ML-r2SCAN+rVV10 with HSE06 band edges gives a chromium(110) coating on silicon carbide (110) (zinc blende type) a Schottky barrier to the conduction band of 0.5 eV.
ML-r²SCAN predicts that the Fe3Ag–amorphous alumina interface (remark: a learned potential made the glass; this method failed a lab check) has an EWF of 4.1 eV.
ML-r2SCAN with hybrid band edges predicts that the interface between amorphous Y0.6N0.4O1.9 and gallium nitride (remark: a learned potential made the glass; this method failed a lab check) has an electron barrier from GaN into Y0.6N0.4O1.9 of 1.6 eV.
ML-r2SCAN+rVV10 predicts that Cs2NiTeS2 (No. 11) has an estimated electronic band gap of 0.7 eV.
ML-r²SCAN gives BaCuSn2P3 (P21/m) an effective hole mass of 0.6 mₑ.
ML-r2SCAN+rVV10 predicts that amorphous HfSnTeS (atomic ratio Hf:Sn:Te:S = 21:18:47:14) (remark: a learned potential made the glass) has a density of 6.7 g/cm3.
ML-r2SCANh predicts that TlMoO4 (No. 14) has a static k value of 14.
ML-r²SCAN gives SrSnAl2Si2N6 (P21) a heat of formation of -1.2 eV/atom.
ML-HSE06 predicts that Sb on P's site in P5Si11 (P1) (remark: further charges may be stable) has a (0/+) level relative to the valence band maximum of 0.1 eV.
ML-r²SCAN predicts that amorphous Al15.7Zn12.9Zr6Hf5.6O59.8 (remark: a learned potential made the glass) has a total dielectric constant (electronic + ionic) of 14.
an ML model of the study of a defect (r2SCAN, against HSE06's band edges, with one trapped carrier's self-interaction removed) predicts that a chlorine-on-oxygen substitution in Na3In2(PO4)3 (No. 230) (remark: further charges may be stable) has a ΔEf of the defect at midgap under optimal growth conditions for its formation of 1.5 eV.
ML-r2SCAN+rVV10 gives Rb2NbNiS4 (No. 34) (evaluated at temperature T = 300 K) an isotopically pure lattice thermal conductivity of 0.7 W m-1 K-1.
ML-r²SCAN predicts that ZrSiSb (P4/nmm) has a bulk resistivity at room temperature of 20 micro-ohm cm.
ML-r²SCAN predicts that Ni2Sn2Ru (Pm) has an elastic shear modulus of 59 GPa.
ML-r²SCAN gives the (311) face of CoZnTe (No. 216) an electron work function of 4.4 eV.
ML-HSE06 gives CaHfAlBO6 (No. 2) a heat of formation of -3.2 eV/atom.